Formula	Functional	Result
C2/c Nb2O5(100) on Pna21 ZnSiN2(010)	ML-r2SCAN+rVV10 with HSE06 band edges	valence-band edge of Nb2O5 above that of ZnSiN2 -0.89 eV
P63/mmc WSe2(0001) on Pcca BiGaO3(001)	ML-r2SCAN+rVV10 with HSE06 band edges	valence-band edge of WSe2 above that of BiGaO3 1.88 eV
P21/c La2Si2O7(011) on P63mc CdS(10-10)	ML-r2SCAN+rVV10 with HSE06 band edges	valence-band edge of La2Si2O7 above that of CdS -1.13 eV
LaNbO4 (110) on top of KCuO2 (010), lattice match 2	ML-r2SCAN+rVV10 with HSE06 band edges	valence-band edge of LaNbO4 above that of KCuO2 0.19 eV
P42/mnm TiO2(110) on Pnna BiNbO4(010)	ML-r2SCAN+rVV10 with HSE06 band edges	valence-band edge of TiO2 above that of BiNbO4 -1.30 eV
GaSb (110) on top of tetragonal GeO2 (100)	ML-r2SCAN+rVV10 with HSE06 band edges	valence-band edge of GaSb above that of GeO2 3.68 eV
tetragonal HfO2 (100) on top of MgB7 (010)	ML-r2SCAN+rVV10 with HSE06 band edges	valence-band edge of HfO2 above that of MgB7 -3.55 eV
SiC (111)B [F-43m] on top of GeSe (100)	ML-r2SCAN+rVV10 with HSE06 band edges	valence-band edge of SiC above that of GeSe -0.72 eV
tetragonal BaTiO3 (110) on top of Bi2Al4O9 (100), lattice match 2	ML-r2SCAN+rVV10 with HSE06 band edges	valence-band edge of BaTiO3 above that of Bi2Al4O9 -0.38 eV
cubic GeTe (110) on top of GaSb (110)	ML-r2SCAN+rVV10 with HSE06 band edges	valence-band edge of GeTe above that of GaSb 0.16 eV
GaSb (110) on top of Te2SO7 (010)	ML-r2SCAN+rVV10 with HSE06 band edges	valence-band edge of GaSb above that of Te2SO7 4.48 eV
RuAl2 (001) on top of CdTe (110)	ML-r2SCAN+rVV10 with HSE06 band edges	valence-band edge of RuAl2 above that of CdTe 1.47 eV